Estimates, from a fitted model

# ML-estimated energy gap [eV]; ML-estimated point of fusion [K]
Mn0.25Mg2.75Bi2: 0.20 943
CaBi2Se3.3S0.7: 0.58 1206
SnBi3.08Sb0.92Te7: 0.21 826
Cd0.28Zn0.72S: 3.1 1657
Te2Mo3Se7Cl0.06Br9.94: 1.5 595
Sr0.2Eu0.8HI (P4/nmm): 2.2 1041
GeIn2Cu2S6 (Cc): 1.8 1208
Cd0.68Mg0.32S: 3.2 1551
MgBi2PbSe5: 0.49 1118
Al13Na3Se21: 3.3 1238
K2InAg5GeS7: 2.1 1006
AgGe0.01Sn0.99Se2: 0.68 937
NaGaGe2.5Sn0.5Se8: 2.2 884
Sc6Cd3Mo4Se6S14: 1.2 1505
Ga4SiC4: 2.0 1454
AgAl0.9Ga0.1Te2: 2.1 1092